Compound, Space group, System, Method, Remark, Result
MnCo3B4, "R3, No. 146", -, ML-r2SCAN, -, size of the spin polarisation at Fermi level 29.8 %
YZrNi2, "Pmma, No. 51", -, ML-r2SCAN, -, daylight through a 10 nm film 24.7 %
ScPtCu, P-6m2, -, ML-r2SCAN, -, reflectance (650 nm) 48.7 %
Cu2ZrFe2, "P4/mbm, No. 127", -, ML-r2SCAN, -, reflectance (450 nm) 54.5 %
PrMgGa3, "R3, No. 146", -, ML-r2SCAN, -, elastic constant (C44) 42.6 GPa
Gd2MoO3(SeO3)3, "P-1, No. 2", -, ML-r2SCAN, -, electron density of states mass 10.9 m_e
TiVInC, "P63mc, No. 186", -, ML-r2SCAN, -, mean field temperature 80 K
Al7BN8, "Cm, No. 8", "N_B, optimal growth conditions for forming the defect", ML-r2SCAN with HSE06 band edges, further charges may be stable, formation energy with Fermi level at valence band top (charge +1) 5.06 eV